# ML estimates for known or invented materials (not first-principles results)

With ML-r2SCAN with HSE06's shift, we obtain for amorphous Al24.4Zr15O48.5N12.1 (remark: a learned potential made the glass; this method failed a lab check) an estimated band gap energy by the Tauc method of 4.13 eV.

With ML-r²SCAN, we obtain for Nd3Ga5O12 (space group Ia-3d, No. 230) an average electron effective mass of 0.36 m_e.

With ML-r2SCAN+U and HSE06, we obtain for SrAs2(P2O7)2 (space group P-1, No. 2) a static dielectric constant ε0 of 8.3.

Calculations on Sc5Ni12As10Au8 (space group P-3m1, No. 164) with ML-r²SCAN yield an enthalpy of formation of -0.53 eV per atom.

With ML-r²SCAN, we obtain for LaPtGa2Ge (space group I4mm, No. 107) an electrical resistivity at 300 K of 23.6 μΩ·cm.

Calculations on the (10-17) surface of ordered Ti0.5Hf0.5N (space group R-3m, No. 166) with ML-PBEsol yield a surface energy γ of 2.15 J/m².

Calculations on CuAu(101) on top of VN(001) with ML-r2SCAN+rVV10 (remark: this method failed a lab check) yield a work of interfacial separation per unit area of 1.63 J/m².

Calculations on K5SnP3 (space group P21/c) (temperature: 300) with ML-r2SCAN+rVV10 yield an isotropic average of the lattice thermal conductivity tensor at 300 K without isotopic disorder (phonon Boltzmann equation, r2SCAN meta-GGA) of 0.56 W/m·K.

With an ML model of a dielectric-dependent hybrid+SOC, we obtain for a β-Al0.5In0.5GaO3/β-Al0.5Ga1.5O3 heterostructure grown on β-In0.25Ga1.75O3(−201) (remark: this method failed a lab check) a band offset CBM(β-Al0.5Ga1.5O3) − CBM(β-Al0.5In0.5GaO3) of 0.12 eV.

Calculations on Au and Sn on each other's sites in NiAuSn2 (space group P-3m1) (charge: 0) with ML-r²SCAN yield a formation energy of a close antisite pair of 1.42 eV.

Calculations on an AlAs0.5P0.5/InAs heterostructure grown on InP(001) with ML-HSE06+SOC (remark: this method failed a lab check) yield a band offset CBM(InAs) − CBM(AlAs0.5P0.5) of -0.57 eV.

With ML-r²SCAN, we obtain for Mg2ScAl2CoO6 (space group P-1, No. 2) an ion-clamped dielectric constant (r²SCAN) of 4.46.

Calculations on the a-As0.7Sc0.3O2.2/InGaP2 interface with ML-r2SCAN with hybrid band edges (remark: a learned potential made the glass; this method failed a lab check) yield a ΔEc (As0.7Sc0.3O2.2 relative to InGaP2) of 1.63 eV.

With ML-HSE06+SOC, we obtain for a Zn0.8125Mg0.1875Te/GaSb heterostructure grown on Zn0.5625Cd0.4375Te(001) (remark: this method failed a lab check) a band offset CBM(GaSb) − CBM(Zn0.8125Mg0.1875Te) of -0.70 eV.

With ML-HSE06, we obtain for NaBa2AgO4 (space group P4/mmm, No. 123) an estimated bandgap energy of 2.11 eV.

With ML-r2SCAN+U, we obtain for Cu2ScPO6 (space group P1) (at 300 K) an isotopically pure κph of 2.93 W/m·K.

Calculations on Ra(PF6)2 (space group P1, No. 1) with ML-r2SCAN and r2SCAN+rVV10 yield a static dielectric constant ε0 of 4.51.

Calculations on niobium(V) oxynitride (NbON) (space group P21/m, No. 11) with ML-HSE06 yield an estimated bandgap energy of 2.54 eV.

With ML-HSE06+SOC, we obtain for MgS/Si on Ge(001) (remark: this method failed a lab check) a band offset CBM(Si) − CBM(MgS) of -0.90 eV.

With ML-r²SCAN, we obtain for a neutral boron vacancy defect (Vac_B) in NaB5N5(PF6) (space group P1, No. 1) (under boron-rich conditions) an E_form of 7.87 eV.

Calculations on GdZr6MoO16 (space group I-4m2, No. 119) with ML-r²SCAN yield an enthalpy of formation of -3.48 eV per atom.

With ML-r2SCAN with HSE06 band edges, we obtain for ZrNi2Ga on GaSb(001) (remark: this method failed a lab check) an Ec − EF at the interface of 0.26 eV.

Calculations on Bi15H37C5 (space group R3m, No. 160) with ML-HSE06 yield an estimated bandgap energy of 1.47 eV.

With ML-r²SCAN, we obtain for CsRbPdF6 (space group P3m1, No. 156) a valence-band hole effective mass of 19.1 m_e.